BaY<sub>2</sub>TiO<sub>6</sub> (P6<sub>3</sub>/mcm) by ML-r²SCAN => effective hole mass 1.79 mₑ
CaCr12SiB6 (Imm2), (010) surface by ML-r²SCAN => WF 3.55 eV
Sr6AsP2Cl3 (C2/m) by ML-r2SCAN+rVV10 => heat of formation -1.98 eV atom⁻¹
a-GeAsSe (atomic ratio Ge:As:Se = 52:4:44) by ML-r2SCAN with HSE06's shift (remark: a learned potential made the glass; this method failed a lab check) => predicted E<sub>Tauc</sub> 0.70 eV
amorphous Al50Hf31Mg19 oxide by ML-r2SCAN+rVV10 (remark: a learned potential made the glass) => energy of formation from the elements -3.36 eV atom⁻¹
C12H23N2P (P21) by ML-r2SCAN+rVV10 => electron effective mass 4.2 mₑ
Li<sub>2</sub>PbCeSe<sub>4</sub> (P2/m), (001) surface plane by ML-r²SCAN => E<sub>vac</sub> − E<sub>VBM</sub> 4.84 eV
Sr<sub>4</sub>Y<sub>6</sub>Ag<sub>2</sub>Sb<sub>5</sub>Ir<sub>3</sub>O<sub>36</sub> (P1) by ML-r²SCAN (remark: without LO-TO splitting) => maximum zone-center phonon frequency (no LO-TO splitting) 762 cm-1